All results below come from a machine-learned surrogate that estimates what the named method would give; none is a calculation or measurement. Some random noise has been added.

As for the P_Si substitutional defect at the interface of Si(111) with an overlayer of CrGe (remark: an idealized interface), the solute segregation energy (energy with the dopant at its preferred interface site less that with it in the semiconductor) with surrogate DFT-r2SCAN comes out at about -1.1 eV.
The surrogate DFT-r2SCAN result for the interfacial segregation energy of an interface between Cu (fcc) and Si(100) containing the Cr_i defect (remark: an idealized interface) is -1.77 eV.
We consider the nickel interstitial where Nb meets Ge(111) (remark: an idealized interface), for which the surrogate DFT-r2SCAN bulk-to-interface transfer energy (dopant energy at the best interface site minus that in the semiconductor) is -2.5 eV.
Turning to interstitial niobium at the interface between NiGe and Si(111) (remark: an idealized interface), the surrogate DFT-r2SCAN energy of segregation (dopant at the optimal interface site minus dopant in the semiconductor) amounts to -1.9 eV.
For reference, the surrogate DFT-r2SCAN segregation energy for the HfNi2Si2/Si(100) heterointerface hosting the B_i defect (remark: an idealized interface) is -3.7 eV.
System: a substitutional aluminum atom at the Ge(111) face beneath a layer of Er5Si3 (remark: an idealized interface); functional: surrogate DFT-r2SCAN; dopant segregation energy (positive if the dopant prefers the semiconductor interior to every interface site): -0.7 eV.
Using surrogate DFT-r2SCAN, we find that the energy of segregation (dopant at the optimal interface site minus dopant in the semiconductor) for magnesium occupying one Ge site placed at the Ru2Si-on-Ge(110) interface (remark: an idealized interface) is -1.6 eV.
For reference, the surrogate DFT-r2SCAN segregation energy per dopant atom for an interstitial boron atom at the interface of Hf2Au on SiGe(110) (remark: an idealized interface) is -4.43 eV.
The surrogate DFT-r2SCAN result for the energy of segregation (dopant at the optimal interface site minus dopant in the semiconductor) of the silver interstitial located at the Ge(100)/C49-TiSi2 (C49) boundary (remark: an idealized interface) is -2.2 eV.
Result for the vanadium interstitial at the interface of Sc on Ge(111) (remark: an idealized interface), surrogate DFT-r2SCAN level, interface segregation energy (referenced to the dopant inside the semiconductor, negative if the best interface site attracts it): -2.3 eV.
Note on Ti5Si3 on Ge(100) with the scandium interstitial at the interface (remark: an idealized interface): interfacial dopant segregation energy with surrogate DFT-r2SCAN is -1.9 eV.
